To the reader: each result here is what a machine-learned model estimates the named functional would give, not a calculation or measurement. Some random noise has been added.

For reference, the ML-estimated r²SCAN relaxed film-substrate work of separation for the Zn (0001)-on-LaScO3 (100) (orthorhombic perovskite structure) interface carrying 1.2e15 atoms/cm² of Cl (remark: not checked against measurements) is about 0.69 J m-2.
Evaluating the relaxed separation work (lower of the values for leaving the impurity on the film or on the substrate) for a film of Pt (001) on IrO2 (100) (rutile structure) with 8.3e14 atoms/cm² of Cr at the interface (remark: this method has passed no lab check, and failed one on pairs that react) with ML-estimated r²SCAN+rVV10 gives 3.50 J m-2.
Method: ML-estimated r²SCAN; property: relaxed work of separation (cost per unit area of detaching the film, with the impurity on the more favourable face); structure: a layer of Pb (001) on a substrate of LiNbO3 (11-20) (lithium niobate structure) with H impurities at 8.6e14 cm⁻² sandwiched between them (remark: not checked against measurements); value: 0.03 J m-2.
Note on the Bi (0001)/WO3 (001) (monoclinic tungsten trioxide structure) boundary decorated with a sheet density of 5.5e14 C atoms per cm² (remark: this method failed a lab check: a work of adhesion's change between two substrates): relaxed separation work (lower of the values for leaving the impurity on the film or on the substrate) with ML-estimated r²SCAN+rVV10 is 0.1 J m-2.
What does ML-estimated r²SCAN give for the work of adhesion (energy per area to part the interface into relaxed surfaces, leaving the impurity where the energy is lower) of the Pb (111)/Nb-terminated NbB2 (0001) (aluminium diboride structure) stack with 4.0e14 B atoms per square centimetre between the layers (remark: not checked against measurements)? 2.0 J m-2.
Entry for the Nb (110)/Si-terminated La2SiO5 (010) (X1 oxyorthosilicate structure) interface with S at an areal density of 9.7 nm^-2 (remark: this method failed a lab check: a work of adhesion's change between two substrates): ML-estimated r²SCAN+rVV10 separation energy per unit area (after relaxation, impurity kept on the side that minimizes the energy) = 0.5 J m-2.
Our ML-estimated r²SCAN estimate of the separation energy per unit area (after relaxation, impurity kept on the side that minimizes the energy) for NiAl (110) deposited over an amount of Zr equivalent to 0.43 ML on MgF2 (110) (rutile structure) (remark: not checked against measurements) is 1.0 J m-2.
